Machine-learning estimates, not calculations

{"formula": "4H-SiC", "sg": "P63mc", "case": "O_i–Ag_C complex", "xc": "surrogate HSE06", "association energy (energy cost of separating the pair) for Ag_C′′′ + O_i× -> (Ag_C–O_i)′′′ [eV]": 0.58}
{"formula": "wurtzite GaN", "sg": "P63mc", "case": "vacancy of Ga next to interstitial N", "xc": "ML-predicted HSE06", "association energy (energy cost of separating the pair) for neutral defects [eV]": 4.8}
{"formula": "c-In2O3", "case": "O_i–Li_i complex", "xc": "ML-estimated HSE06", "association energy (energy cost of separating the pair) for Li_i• + O_i× -> (Li_i–O_i)• [eV]": 0.28}
{"formula": "ferroelectric orthorhombic HfO2", "case": "O_i–Cr_i complex", "xc": "ML-predicted HSE06", "association energy (energy cost of separating the pair) for Cr_i•• + O_i× -> (Cr_i–O_i)•• [eV]": 1.05}